Properties predicted by machine learning for known or invented materials

According to ML-r²SCAN, a neutral sulfur vacancy (V_S) in AgAlGeS4 (I-4) has a change of the net moment by a vacancy of -0.002 μB. At the ML-r²SCAN level, a neutral strontium vacancy (V_Sr) in SrIn3Ag (Amm2) shows a change of the net moment by a vacancy of 0.000 μB. According to ML-r²SCAN, a neutral zinc vacancy (V_Zn) in ordered ZnTe0.75S0.25 (R3m) has a change of the net moment by a vacancy of -0.003 μB. At the ML-B3LYP level, a neutral oxygen vacancy (Vac_O) in TlNi2ScV2O10 (P-1) shows a change of the net moment by a vacancy of -0.004 μB. At the ML-r²SCAN level, a neutral gold vacancy (V_Au) in TiAu2Pd (Cmcm) shows a change of the net moment by a vacancy of 0.005 μB. At the ML-r2SCAN+rVV10 level, a neutral Ag vacancy in AgAl2SbTe2 (I-4m2) shows a change of the net moment by a vacancy of 0.000 μB. According to ML-r²SCAN, a neutral tellurium vacancy (V_Te) in BaTe2In2 (P4/nmm) has a change of the net moment by a vacancy of 0.000 μB. According to ML-r²SCAN, a neutral tellurium vacancy (V_Te) in Sr3Zn2P2Te2 (R-3m) has a change of the net moment by a vacancy of 0.003 μB.